These calculated values have been blurred a little, so none is exact

Formula; Space group; Case; Functional; Remark; Ε(+3/+2) referenced to the valence band edge [eV]
monoclinic HfO2; P21/c; W on Hf's site next to interstitial O; approximate HSE06; W_Hf–O_i(+2) is lower with its parts further apart; 0.4